Output of a DFT surrogate.

Sr3Ga2O6 [I4/mmm], Li on Sr's site by ML-hybrid DFT (HSE06) (remark: further charges may be stable) -> trap level E_t − E_v (0/1+) 0.0 eV
rhombohedral LiO3Ta [R3c], fluorine-on-oxygen substitution by ML-r2SCAN with HSE06 band edges (remark: further charges may be stable) -> trap level E_t − E_v (0/1+) 4.9 eV
hexagonal MoOSe [P6_3mc], fluorine-on-selenium substitution by ML-r2SCAN+rVV10 with HSE06 band edges (remark: further charges may be stable) -> trap level E_t − E_v (0/1+) 0.7 eV
Sr2Ca(BiO3)2 [C2/m], Ca on Sr's site by ML-r2SCAN with HSE06 band edges (remark: further charges may be stable) -> trap level E_t − E_v (0/1+) 0.3 eV
Ba2B4Te13 [P21/c], F on Te's site by ML-hybrid DFT (HSE06) (remark: further charges may be stable) -> trap level E_t − E_v (0/1+) 0.6 eV
orthorhombic AgBi2InS5 [Cmc2_1], fluorine-on-sulfur substitution by ML-r2SCAN with HSE06 band edges (remark: further charges may be stable) -> trap level E_t − E_v (0/1+) 1.6 eV
monoclinic GeS3Si [P2_1/c], gallium-on-germanium substitution by ML-DD-RSH-CAM (remark: further charges may be stable) -> trap level E_t − E_v (0/1+) 1.5 eV
monoclinic In4Se13Sr2 [P2_1/c], missing indium atom by ML-hybrid DFT (HSE06) (remark: further charges may be stable) -> trap level E_t − E_v (0/1+) 0.5 eV
MgSeO3 [Pnma], Br on O's site by ML-hybrid DFT (HSE06) (remark: further charges may be stable) -> trap level E_t − E_v (0/1+) 3.0 eV
ZnZr(SO4)3 [R3c], O vacancy by ML-r2SCAN with HSE06 band edges (remark: further charges may be stable) -> trap level E_t − E_v (0/1+) 1.9 eV
Mg3N2 [Ia-3], Al on Mg's site by ML-hybrid DFT (HSE06) (remark: further charges may be stable) -> trap level E_t − E_v (0/1+) 2.7 eV
orthorhombic Al2S4Sr [Fddd], silicon-on-aluminum substitution by ML-r2SCAN with HSE06 band edges (remark: further charges may be stable) -> trap level E_t − E_v (0/1+) 3.5 eV